Compound, Space group, Functional, Spin-splitting coefficient αVB [eV Å]
Tl4TiTe4, "C2/m, monoclinic", ML-r2SCAN+SOC, 0.000
Na2BeO2, "Fmmm, orthorhombic", ML-r2SCAN+SOC, 0.000
Sr2ZrGeO6, "Fm-3m, cubic", ML-r2SCAN+SOC, 0.000
K2Ti2Ge2O9, "Pbcn, orthorhombic", ML-r2SCAN+SOC, 0.000
KB3Sb2H12, "Cmcm, orthorhombic", ML-r2SCAN+SOC, 0.000
Ac3RhO6, R-3, ML-r2SCAN+SOC, 0.000
Pb12H10N4O3, "P-1, triclinic", ML-r2SCAN+SOC, 0.000
LiAu(ClO3)4, "P21/c, monoclinic", ML-r2SCAN+SOC, 0.000
Cd2Ge3O8, "C2/m, monoclinic", ML-r2SCAN+SOC, 0.000
Rb2CuAuI6, C2/m, ML-r2SCAN+SOC, 0.000
Pb5H6N2Se5, "P-1, triclinic", ML-r2SCAN+SOC, 0.000
Sr3Be3Sn4O12, "P3121, trigonal", ML-r2SCAN+SOC, 0.091
Sr3H5Cl, "Cmcm, orthorhombic", ML-r2SCAN+SOC, 0.000
AsH24C29S5N2, "P-1, triclinic", ML-r2SCAN+SOC, 0.000
Ca2GaVO6, "C2/m, monoclinic", ML-r2SCAN+SOC, 0.000
Cu2Mg3Cl8, "C2/m, monoclinic", ML-r2SCAN+SOC, 0.000